Estimates for ideal, clean interfaces

compound, functional, remark, ideal work of separation (W_sep) [J m⁻²]
Pm (0001) [P6_3/mmc] covered by WB (112) [I4_1/amd], estimated r2SCAN+rVV10, -, 3.5
Cu2SnTe3 (010) [Imm2] covered by Ti2C (100) [Fd-3m], estimated r2SCAN+rVV10, -, 2.1
BaSnF6 (01-12) [R-3] covered by ZrS (001) [P4/nmm], estimated r2SCAN+rVV10, this method failed a lab check: work of separation, 0.8
FeNi (101) [P4/mmm] covered by RuO2 (100) [P4_2/mnm], estimated r2SCAN+rVV10, -, 3.7
P-3m1 Ta2C(01-11) on Fd-3m Si(100), estimated r2SCAN+rVV10, this method failed a lab check: work of separation, 2.9
Pnma Nb2C(201) on Pm-3m TiRu(100), estimated r2SCAN+rVV10, -, 5.2
Mo2B (001) [I4/mcm] covered by SrHg (100) [Pm-3m], estimated r2SCAN+rVV10, -, 2.6
LaS (100) [Fm-3m] covered by TiAlN2 (001) [P4/mmm] [rock salt (100)], estimated r2SCAN+rVV10, -, 1